Machine-learning estimates, not calculations

| formula | space group | system | functional | E_bind (isolated defects minus complex) for Ge_Y• + Na_Y× → (Ge_Y-Na_Y)• [eV] |
|---|---|---|---|---|
| cubic yttrium(III) oxide | Ia-3 | defect pair of Ge substituting for Y and Na substituting for Y | ML-DFT-HSE06 | 0.86 |